ScRe$_2$/3C-SiC(001) interface / ML-DFT (r2SCAN) / interface energy 1.66 J/m²
WB$_2$/InAs(110) interface / ML-DFT (r2SCAN) / interface energy 1.83 J/m²
V$_2$AlC/3C-SiC(001) interface / ML-DFT (r2SCAN) / interface energy 1.44 J/m²
LaPt2 on AlGaN2(0001) / ML-DFT (r2SCAN) / interface energy 1.20 J/m²
Ca2N on AlGaSb2(001) / ML-DFT (r2SCAN) / interface energy -0.67 J/m²
NbRh$_3$/GaP(001) interface / ML-DFT (r2SCAN) / interface energy 0.29 J/m²
Hf$_2$Ni/Ge(111) interface / ML-DFT (r2SCAN) / interface energy -0.14 J/m²
ScNiGa$_2$/Si(001) interface / ML-DFT (r2SCAN) / interface energy 0.73 J/m²
V on AlN(0001) / ML-DFT (r2SCAN) / interface energy 2.10 J/m²
LaGe/ZnS(110) interface / ML-DFT (r2SCAN) / interface energy -1.36 J/m²
TaS$_2$/InP(001) interface / ML-DFT (r2SCAN) / interface energy 0.33 J/m²
MoP/Si(110) interface / ML-DFT (r2SCAN) / interface energy 1.32 J/m²
Lu/ZnO(000-1) interface / ML-DFT (r2SCAN) / interface energy -7.10 J/m²
Pt$_3$Ga/GaN(0001) interface / ML-DFT (r2SCAN) / interface energy 0.82 J/m²
MoNi$_4$/4H-SiC(000-1) interface / ML-DFT (r2SCAN) / interface energy 1.22 J/m²
Ru$_2$B$_3$/InGaP$_2$(001) interface / ML-DFT (r2SCAN) / interface energy 1.12 J/m²